Machine-learning estimates, not calculations

Fm-3m SrF2(110) on Ima2 Sr2In2O5(100)
functional: surrogate r2SCAN+rVV10
work of separation: 0.95 J/m²

film of VN (100) on ScTe (10-11)
functional: surrogate r2SCAN+rVV10
work of separation: 1.4 J/m²

R-3m KNdTe2(10-14) on F-43m BP(110)
functional: surrogate r2SCAN+rVV10
work of separation: 0.78 J/m²

film of ThIr5 (0001) on IrO2 (100)
functional: surrogate r2SCAN+rVV10
work of separation: 3.72 J/m²

film of LaZn5 (0001) on Li3Sb (111)
functional: surrogate r2SCAN+rVV10
remark: this method failed a lab check: work of separation
work of separation: 1.24 J/m²

film of Pt (111) on Pt3Si (110)
functional: surrogate r2SCAN+rVV10
work of separation: 3.72 J/m²

I-42d CuInS2(101) on I41/amd NbBO4(100)
functional: surrogate r2SCAN+rVV10
work of separation: 0.41 J/m²

film of K (100) on Ni3C (11-23)
functional: surrogate r2SCAN+rVV10
work of separation: 1.54 J/m²

Pt (001) deposited on antifluorite-structured Na2O (111)
functional: surrogate r2SCAN+rVV10
remark: this method failed a lab check: a work of adhesion's change between two substrates
work of separation: 0.84 J/m²

film of Ag3Sn (100) on Cu3Ge (001)
functional: surrogate r2SCAN+rVV10
work of separation: 2 J/m²

film of Nb3Sn (100) on MoO3 (100)
functional: surrogate r2SCAN+rVV10
remark: this method failed a lab check: work of separation
work of separation: 3.23 J/m²

film of Ti3InN (110) on Co2MnGa (100)
functional: surrogate r2SCAN+rVV10
work of separation: 4.7 J/m²

I4/mmm ZrAl3(101) on I4/mmm In(110)
functional: surrogate r2SCAN+rVV10
work of separation: 1.98 J/m²

film of CrSb (10-10) on Cu3Sn (021)
functional: surrogate r2SCAN+rVV10
work of separation: 1.78 J/m²

film of NiSb (10-10) on Cs2PbCl6 (100)
functional: surrogate r2SCAN+rVV10
remark: this method failed a lab check: work of separation
work of separation: 0.2 J/m²

P6/mmm HfB2(10-11) on P63/mmc AlTi4N3(0001)
functional: surrogate r2SCAN+rVV10
work of separation: 4.43 J/m²

film of PrCd (110) on ScRh3 (111)
functional: surrogate r2SCAN+rVV10
work of separation: 3.22 J/m²

film of Zr5Al3C (10-10) on CuInSe2 (110)
functional: surrogate r2SCAN+rVV10
remark: this method failed a lab check: work of separation
work of separation: 2.06 J/m²

film of Zr5Al3C (10-10) on VFeSb (110)
functional: surrogate r2SCAN+rVV10
remark: this method failed a lab check: work of separation
work of separation: 3.16 J/m²

P6/mmm SrPd5(10-10) on Fm-3m CaF2(111)
functional: surrogate r2SCAN+rVV10
remark: this method failed a lab check: work of separation
work of separation: 0.61 J/m²

film of Co2MnSi (110) on IrO2 (100)
functional: surrogate r2SCAN+rVV10
work of separation: 3.15 J/m²

film of TiAl (110) on Cu6Sn5 (110)
functional: surrogate r2SCAN+rVV10
work of separation: 2.68 J/m²

film of TiW (100) [bcc (100)] on HfRu (110)
functional: surrogate r2SCAN+rVV10
work of separation: 4.2 J/m²

Im-3m Ta(110) on Pm-3m Sc3InN(111)
functional: surrogate r2SCAN+rVV10
work of separation: 3.8 J/m²

film of RuB2 (100) on Fe (110)
functional: surrogate r2SCAN+rVV10
work of separation: 4.24 J/m²

film of InGaP2 (100) [zincblende (110)] on InGaSb2 (100) [zincblende (110)]
functional: surrogate r2SCAN+rVV10
work of separation: 0.69 J/m²

film of Li3Sb (110) on ZnF2 (100)
functional: surrogate r2SCAN+rVV10
work of separation: 1.45 J/m²

film of AgTaF6 (001) on PbSe (100)
functional: surrogate r2SCAN+rVV10
work of separation: 0.62 J/m²

R-3m Y2C(10-14) on Pm-3m Ca3BiN(110)
functional: surrogate r2SCAN+rVV10
remark: this method failed a lab check: work of separation
work of separation: 0.78 J/m²

film of Ti3SiC2 (0001) on TiTe2 (0001)
functional: surrogate r2SCAN+rVV10
work of separation: 2.35 J/m²

film of Ru (10-10) on RbHoS2 (0001)
functional: surrogate r2SCAN+rVV10
remark: this method failed a lab check: work of separation
work of separation: 0.47 J/m²

film of RbTmO2 (0001) on InSe (0001) [P-6m2]
functional: surrogate r2SCAN+rVV10
work of separation: 0.28 J/m²